All results below come from a machine-learned surrogate that estimates what the named method would give; none is a calculation or measurement. Some random noise has been added.

System: one Pd atom in an interstitial position and the Pt-on-Si substitution in adjacent positions in the SiGe lattice; functional: ML-HSE06; complex binding energy (sum of the two neutral formation energies minus that of the neutral pair): about 1.8 eV.
Modelling the Rh(111)/α-silicon nitride-type Si3N4(0001) interface with H impurities at 7.7e14 cm⁻² (remark: this method failed its lab check) with ML-r2SCAN+rVV10, one finds that the work of separation is 1.58 J/m2.
Note that the ML-HSE06 total association energy (energy released when the vacancy and all dopants come together, all species neutral) for a complex of one vacancy and one As and one Zn on adjoining lattice sites in silicon is 3.46 eV.
Checked the ML-r2SCAN interface segregation energy (lowest-energy interface site minus semiconductor bulk site) for the YPb2/Si(111) interface with one Sc atom in an interstitial position (remark: an idealized interface) and got -2.40 eV.
If ML-r2SCAN is used for interstitial O at the interface of Si(111) with an overlayer of LaGe (remark: an idealized interface), the resulting segregation energy per dopant atom is about -1.0 eV.
In this work, the relaxed work of separation (impurity left on the energetically preferred surface) for Ta(110) on Fe2P-type Pd2Si(10-11) with N at a coverage of 0.18 ML trapped beneath the film (remark: not checked against measurements) at the ML-r2SCAN level is 2.7 J/m2.
For a single Sc interstitial at the boundary between Si(111) and a film of Mo8P5 (relaxed from COD 1527600) (remark: an idealized interface), the interfacial dopant segregation energy at the ML-r2SCAN level of theory is -3.02 eV.
Within ML-HSE06, the binding energy (drop in energy from two distant neutral defects to one neutral pair) for the defect formed when the V_N defect captures an interstitial Ni atom in GaN (P63mc) comes to about 3.6 eV.
Within ML-r2SCAN, the energy of segregation (dopant at the optimal interface site minus dopant in the semiconductor) for B occupying one Si site placed at the Mo3Ge (A15)-on-Si(001) interface (remark: an idealized interface) comes to -0.4 eV.
